# Learned estimates of DFT results (not first-principles results)

Q: What does ML-DFT-r2SCAN give for largely disordered Mg3Mo on amorphous ZrO2 (remark: a learned potential made the glass; this method failed a lab check)?
A: The eWF is 3.5 eV.

Task: estimate the ML-DFT-r2SCAN result for W3Os on amorphous HfO2 (remark: a learned potential made the glass; this method failed a lab check).
Answer: eWF 4.0 eV

Q: What does ML-DFT-r2SCAN give for the largely disordered AlCd/amorphous HfSiO4 interface (remark: a learned potential made the glass; this method failed a lab check)?
A: The eWF is 3.9 eV.

Q: What does ML-DFT-r2SCAN give for the HfZn/amorphous HfO2 interface (remark: a learned potential made the glass; this method failed a lab check)?
A: The eWF is 3.6 eV.

Q: What does ML-DFT-r2SCAN give for the Ca3Mn/amorphous HfO2 interface (remark: a learned potential made the glass; this method failed a lab check)?
A: The eWF is 3.3 eV.

Task: estimate the ML-DFT-r2SCAN result for the crystalline TiAgN2/amorphous ZrO2 interface, with 4.5 O/nm² at the interface (remark: a learned potential made the glass; this method failed a lab check).
Answer: eWF 4.5 eV

Task: estimate the ML-DFT-r2SCAN result for AuCa on amorphous Al2O3 (remark: a learned potential made the glass; this method failed a lab check).
Answer: eWF 3.3 eV

Task: estimate the ML-DFT-r2SCAN result for the MoOs/amorphous ZrO2 interface (remark: a learned potential made the glass; this method failed a lab check).
Answer: eWF 4.2 eV

Q: What does ML-DFT-r2SCAN give for the AlCd/amorphous HfO2 interface (remark: a learned potential made the glass; this method failed a lab check)?
A: The eWF is 3.5 eV.

Q: What does ML-DFT-r2SCAN give for the CrSi3/amorphous ZrO2 interface, with 4.5 O/nm² at the interface (remark: a learned potential made the glass; this method failed a lab check)?
A: The eWF is 4.0 eV.

Task: estimate the ML-DFT-r2SCAN result for the Zn3Lu/amorphous SiO2 interface (remark: a learned potential made the glass; this method failed a lab check).
Answer: eWF 3.7 eV

Task: estimate the ML-DFT-r2SCAN result for the crystalline Mo3HfC4/amorphous ZrO2 interface (remark: a learned potential made the glass; this method failed a lab check).
Answer: eWF 4.1 eV

Q: What does ML-DFT-r2SCAN give for the AlBe/amorphous HfO2 interface (remark: a learned potential made the glass; this method failed a lab check)?
A: The eWF is 3.5 eV.

Q: What does ML-DFT-r2SCAN give for largely disordered Ta3Sr on amorphous ZrO2 with 2 O/nm² between them (remark: a learned potential made the glass; this method failed a lab check)?
A: The eWF is 3.5 eV.

Task: estimate the ML-DFT-r2SCAN result for the RuW/amorphous Al2O3 interface, with 2 O/nm² at the interface (remark: a learned potential made the glass; this method failed a lab check).
Answer: eWF 4.5 eV

Task: estimate the ML-DFT-r2SCAN result for largely disordered Pb3Nb on amorphous ZrO2 (remark: a learned potential made the glass; this method failed a lab check).
Answer: eWF 4.0 eV

Q: What does ML-DFT-r2SCAN give for the Ni3Fe/amorphous HfSiO4 interface (remark: a learned potential made the glass; this method failed a lab check)?
A: The eWF is 4.5 eV.

Q: What does ML-DFT-r2SCAN give for the Ta3Ir/amorphous HfSiO4 interface (remark: a learned potential made the glass; this method failed a lab check)?
A: The eWF is 4.2 eV.

Q: What does ML-DFT-r2SCAN give for the crystalline Ru3Rh/amorphous HfO2 interface, with 2 O/nm² at the interface (remark: a learned potential made the glass; this method failed a lab check)?
A: The eWF is 4.9 eV.

Q: What does ML-DFT-r2SCAN give for the Ta3Al/amorphous Al2O3 interface, with 7 O/nm² at the interface (remark: a learned potential made the glass; this method failed a lab check)?
A: The eWF is 4.0 eV.

Q: What does ML-DFT-r2SCAN give for AgCr on amorphous HfO2 (remark: a learned potential made the glass; this method failed a lab check)?
A: The eWF is 3.9 eV.

Task: estimate the ML-DFT-r2SCAN result for the TaIr/amorphous Al2O3 interface (remark: a learned potential made the glass; this method failed a lab check).
Answer: eWF 4.1 eV

Task: estimate the ML-DFT-r2SCAN result for the Lu3Ga/amorphous SiO2 interface (remark: a learned potential made the glass; this method failed a lab check).
Answer: eWF 3.4 eV

Task: estimate the ML-DFT-r2SCAN result for the CrMn/amorphous HfO2 interface, with 7 O/nm² at the interface (remark: a learned potential made the glass; this method failed a lab check).
Answer: eWF 4.6 eV

Q: What does ML-DFT-r2SCAN give for the crystalline HfZrN2/amorphous ZrO2 interface (remark: a learned potential made the glass; this method failed a lab check)?
A: The eWF is 3.6 eV.

Q: What does ML-DFT-r2SCAN give for the Bi3Sr/amorphous HfO2 interface, with 7 O/nm² at the interface (remark: a learned potential made the glass; this method failed a lab check)?
A: The eWF is 4.5 eV.

Q: What does ML-DFT-r2SCAN give for the crystalline Ta3FeC4/amorphous HfO2 interface (remark: a learned potential made the glass; this method failed a lab check)?
A: The eWF is 4.2 eV.

Q: What does ML-DFT-r2SCAN give for the crystalline Hf3Pd/amorphous ZrO2 interface (remark: a learned potential made the glass; this method failed a lab check)?
A: The eWF is 3.6 eV.

Q: What does ML-DFT-r2SCAN give for Mo3Tl on amorphous SiO2 (remark: a learned potential made the glass; this method failed a lab check)?
A: The eWF is 4.0 eV.

Task: estimate the ML-DFT-r2SCAN result for the LuIn/amorphous HfO2 interface (remark: a learned potential made the glass; this method failed a lab check).
Answer: eWF 3.3 eV

Q: What does ML-DFT-r2SCAN give for Hf3Ru on amorphous HfO2 (remark: a learned potential made the glass; this method failed a lab check)?
A: The eWF is 3.5 eV.

Task: estimate the ML-DFT-r2SCAN result for the MgSr/amorphous HfO2 interface (remark: a learned potential made the glass; this method failed a lab check).
Answer: eWF 3.2 eV